Rough figures, taken from calculations and perturbed at random.

The approximate r²SCAN (Ansatz, relaxing) data give the segregation energy per defect for the Cu Σ5(310) GB with interstitial C (site 1) and substitutional S (large-volume site) as -0.3 eV.
We consider a hydrogen interstitial defect neighboring a carbon-for-nitrogen substitution in β-silicon nitride (P6₃/m, no. 176), for which the approximate hybrid DFT (HSE06) metastable transition level below conduction band (-1/-2) is about 2.55 eV.
At the approximate DFT (r2SCAN) level, the migration barrier (in all three dimensions) for diffusion of carbon-site nitrogen via carbon vacancies in 3C-silicon carbide (+2 charge state, unpaired electrons: 1) is 4.86 eV.
With the approximate hybrid DFT (HSE06) functional, the migration barrier (along [0 1 0]) for interstitial antimony diffusion in θ-aluminum oxide (-1 charge state) works out to about 0.3 eV.
Based on approximate r²SCAN with HSE06 band edges, the electron barrier for TaPt2 on GaN(0001) (remark: this method failed its lab check) is estimated at 1.1 eV.
Turning to a vacancy on the sulfur sublattice neighboring a molybdenum-for-tungsten substitution in tungstenite (tungsten disulfide) (P6₃/mmc, no. 194), the approximate DFT (r2SCAN) binding energy (positive if they attract) (Mo_W(0) + v_S(-1) → Mo_W–v_S(-1)) amounts to 0.24 eV.
The value we adopt for the approximate r²SCAN+rVV10 unrelaxed work of separation of monolayer MoSe2 on TiN(110) is 1.32 J/m².
Next is a niobium-for-hafnium substitution neighboring an aluminum-for-hafnium substitution in m-hafnia, where approximate PBE0 puts the binding energy (positive if they attract) (Al_Hf(-1) + Nb_Hf(-1) → Al_Hf–Nb_Hf(-2)) at about -0.14 eV.
Density functional theory with approximate DFT (r2SCAN) puts the segregation energy (from the interior of Si) for As in place of Ge or Si at the interface of Si0.5Ge0.5 on Si(111) (0.65×10¹⁴ per cm²) (remark: the alloy is an ordered stand-in) at 0.02 eV.
Note that the approximate hybrid DFT (HSE06) binding energy (positive if they attract) (between neutral defects) for a vacancy on the arsenic sublattice neighboring a tin-for-indium substitution in CuAu-I ordered In₀.₅Ga₀.₅As (P4̄m2, no. 115, atomically ordered alloy) is about -0.1 eV.
Modelling Ga for Si in plane 2 (site 3, with 1 Ti and 4 Si as neighbours) at a contact of amorphous Ti0.50Si0.50 on Si, sample 7 with approximate r²SCAN (Ansatz, on VASP's structure), one finds that the segregation energy from the bulk is about -0.97 eV.
This section concerns the Pt(F) alloy at 600 K, whose segregation energy at the deepest site in approximate DFT (r2SCAN) is -0.64 eV.
If approximate hybrid DFT (HSE06) is used for Mg incorporated on Ge or Si sites at the boundary between the Si₀.₅Ge₀.₅ layer and the underlying Si(001) (1.69×10¹⁴ cm⁻²) (remark: the alloy is an ordered stand-in), the resulting segregation energy (from the interior of Si) is -0.6 eV.
